Output of a DFT surrogate

According to ML-r²SCAN+U, a (010)-oriented PdMnMoO7 surface (space group P-1) (from the bulk band edges) has an ionization energy of 7.94 eV. At the ML-DFT-HSE06 level, the (101) surface of LaTiSbO6 (space group P42nm) (from the bulk band edges) shows an ionization energy of 7.13 eV.